Approximate values: calculated results with some random noise added.

Estimated partition energy (inside Al0.25Ga0.75N less inside GaN) for S in place of N at the interface of Al0.25Ga0.75N on GaN(0001) (2.85×10¹⁴ per cm²) (approximate r2SCAN meta-GGA): about 0.09 eV.
Approximate HSE06 hybrid DFT predicts the partition energy (inside AlN less inside GaN) for the Cd-on-Al or Cd-on-Ga substitutional defect at the interface of AlN on (0001) GaN (2.85×10¹⁴ cm⁻²) to be about 0.2 eV.
Using approximate r2SCAN meta-GGA, we find that the partition energy (inside Al0.5Ga0.5As less inside GaAs) for the copper interstitial at the interface between Al0.5Ga0.5As and the GaAs(001) substrate (1.56×10¹⁴ cm⁻²) is -0.16 eV.
Property: partition energy (inside In0.5Ga0.5As less inside InP); system: the S-on-As or S-on-P substitutional defect at the interface of In0.5Ga0.5As on (001) InP (1.43×10¹⁴ cm⁻²); approximate r2SCAN meta-GGA value: 0.04 eV.
[approximate HSE06 hybrid DFT] The partition energy (inside Al0.25Ga0.75As less inside GaAs) for the In-on-Al or In-on-Ga substitutional defect at the interface of Al0.25Ga0.75As on (001) GaAs (1.56×10¹⁴ cm⁻²) is -0.11 eV.
Result for the N-on-As or N-on-P substitutional defect at the interface of In0.5Al0.5As on (001) InP (1.43×10¹⁴ cm⁻²), approximate r2SCAN meta-GGA level, partition energy (inside In0.5Al0.5As less inside InP): about -0.56 eV.
For the partition energy (inside In0.25Ga0.75As less inside GaAs) of S_As at the In0.25Ga0.75As/GaAs(001) interface (1.56×10¹⁴ cm⁻²), approximate r2SCAN meta-GGA yields about -0.1 eV.
Density functional theory with approximate r2SCAN meta-GGA puts the partition energy (inside In0.5Ga0.5P less inside GaAs) for the fluorine interstitial at the interface between In0.5Ga0.5P and the GaAs(001) substrate (1.56×10¹⁴ cm⁻²) at about -0.12 eV.
Applied to an interfacial Ga_Ge or Ga_Si defect in the Ge/Si(111) heterostructure (1.95×10¹⁴ cm⁻²), approximate HSE06 hybrid DFT gives the partition energy (inside Ge less inside Si) as about -0.70 eV.
The partition energy (inside In0.5Al0.5P less inside In0.5Ga0.5P) for the hydrogen interstitial at the interface between In0.5Al0.5P and the In0.5Ga0.5P(001) substrate (1.55×10¹⁴ cm⁻²), according to approximate r2SCAN meta-GGA, is -0.04 eV.
Going by approximate r2SCAN meta-GGA, the partition energy (inside Ge less inside Si0.25Ge0.75) for Li as an interstitial at the interface of Ge on Si0.25Ge0.75(001) (1.59×10¹⁴ per cm²) (remark: the alloy is an ordered stand-in) should be 0.01 eV.
Here the partition energy (inside In0.5Al0.5As less inside In0.5Ga0.5As) for the copper interstitial at the interface between In0.5Al0.5As and the In0.5Ga0.5As(001) substrate (1.44×10¹⁴ cm⁻²) is given by approximate r2SCAN meta-GGA as about 0.02 eV.
For the partition energy (inside Si0.75Ge0.25 less inside Si) of an interstitial Na atom at the Si0.75Ge0.25-on-Si(110) interface (1.19×10¹⁴ cm⁻²) (remark: the alloy is an ordered stand-in), approximate HSE06 hybrid DFT yields about 0.02 eV.
Q: What is the approximate r2SCAN meta-GGA partition energy (inside AlN less inside GaN) for the hydrogen interstitial at the interface between AlN and the GaN(0001) substrate (2.85×10¹⁴ cm⁻²)? A: about 0.02 eV.
For Se in place of Ge or Si at the interface of Si0.75Ge0.25 on Si(110) (1.19×10¹⁴ per cm²) (remark: the alloy is an ordered stand-in), the partition energy (inside Si0.75Ge0.25 less inside Si) expected from approximate HSE06 hybrid DFT is -0.17 eV.
Using approximate r2SCAN meta-GGA, we find that the partition energy (inside Si0.75Ge0.25 less inside Si) for Pb in place of Ge or Si at the interface of Si0.75Ge0.25 on Si(110) (1.19×10¹⁴ per cm²) (remark: the alloy is an ordered stand-in) is about -0.07 eV.
Method: approximate r2SCAN meta-GGA; property: partition energy (inside AlN less inside GaN); structure: Bi_N at the AlN/GaN(0001) interface (2.85×10¹⁴ cm⁻²); value: about 2.08 eV.
This section concerns Mg replacing Ge or Si at the interface between Si0.5Ge0.5 and the Si(001) substrate (1.69×10¹⁴ cm⁻²) (remark: the alloy is an ordered stand-in), whose partition energy (inside Si0.5Ge0.5 less inside Si) in approximate HSE06 hybrid DFT is about -0.50 eV.
